Machine-learning estimates, not calculations

ML-r2SCAN+rVV10 run on Co (10-10) (P63/mmc)/MnPt (001) (P4/mmm) junction finished: work of interfacial separation = 4.26 J/m^2
ML-r2SCAN+rVV10 run on GeTe (11-20) (R3m)/CuAlTe2 (103) (I-42d) junction finished: work of interfacial separation = 0.45 J/m^2
ML-r2SCAN+rVV10 run on Pbcn V2C(111) on I4/mmm VNi3(101) finished: work of interfacial separation = 5.07 J/m^2
ML-r2SCAN+rVV10 run on R-3c Ni3C(01-12) on Pm-3m LiTl(110) finished: work of interfacial separation = 2.56 J/m^2